ML estimates for real and hypothetical materials (not first-principles results):

Calculations on tetragonal LiIn₃As₂Se₂ [P4̄m2, tetragonal] with ML-r2SCAN+rVV10 yield a K0 of 45.7 GPa.

With ML-r2SCAN+rVV10, we obtain for amorphous Sr₅₁B₄₉ (mass density 3.029 g cm⁻³) (remark: a learned potential made the glass) a formation energy per atom (E_form) of -0.05 eV atom⁻¹.

With ML-DFT-r2SCAN, we obtain for the (012) orthorhombic platinum silicide Pt₉Si surface [Cmcm, orthorhombic] a work function Φ of 5.55 eV.

With ML-DFT-HSE06, we obtain for a silver-for-strontium substitution (Ag_Sr) in monoclinic strontium lanthanum antimonide Sr₃LaSb₃ [Cc, monoclinic] (remark: further charges may be stable) an acceptor ionization energy (0/1-) of 0.00 eV.

With ML-r2SCAN+rVV10, we obtain for orthorhombic potassium europium cobalt selenide KEuCoSe₃ [Cmcm, orthorhombic] an E_f of -1.27 eV atom⁻¹.

With ML-DFT-r2SCAN, we obtain for the (112̄) monoclinic Ca₆ZrGe₂O₁₂ surface [P2₁/c, monoclinic] (from the bulk band edges) a valence band maximum below the vacuum level of 5.78 eV.

With ML-r2SCAN with hybrid band edges, we obtain for the amorphous Hf₀.₇Zr₀.₃O₂–GaN interface (remark: a learned potential made the glass; this method failed a lab check) a conduction band lineup (insulator measured from the semiconductor) of 1.67 eV.

Calculations on ZnGa₂O₄(100) (Fd3̄m) on HfZrO₄(110) (P1̄) [baddeleyite (110)] with ML-r2SCAN+rVV10 (remark: this method failed a lab check) yield a work of separation W_sep of 2.40 J m-2.

Calculations on AlSnAsO4 [R3m] with ML-r2SCAN and r2SCAN+rVV10 yield an optical permittivity ε_opt of 4.19.

With ML-r2SCAN+U+rVV10, we obtain for CdFe3Tc2Cl12F4 [C2/m] an electron effective mass of 13.7 m_e.

Calculations on a fluorine-for-oxygen substitution (F_O) in monoclinic SrV₂TeO₈ [P2₁/c, monoclinic] with ML-r2SCAN with HSE06 band edges (remark: further charges may be stable) yield a (1+/0) charge transition level above the VBM of 2.13 eV.

With ML-DFT-r2SCAN, we obtain for amorphous Si87La13 oxynitride with 37% N (remark: a learned potential made the glass) a predicted band gap including tail states of 3.31 eV.

With ML-r2SCAN+rVV10, we obtain for bilayer CrOBr (remark: this method failed a lab check) an ideal work of separation of 0.251 J m-2.

With ML-r2SCAN+rVV10 with HSE06 band edges, we obtain for PtTe₂ monolayer in contact with Nb₂CS₂ (remark: this method failed a lab check) an n-SBH of 1.02 eV.

Calculations on the (100) tetragonal intermetallic BaRhGa₆ surface [P4/mmm, tetragonal] with ML-DFT-r2SCAN yield a surface energy σ of 0.89 J m-2.

With ML-DFT-r2SCAN, we obtain for the (100) tetragonal mercury magnesium sulfide HgMgS₂ surface [P4̄m2, tetragonal] (from the bulk band edges) a valence band maximum below the vacuum level of 6.25 eV.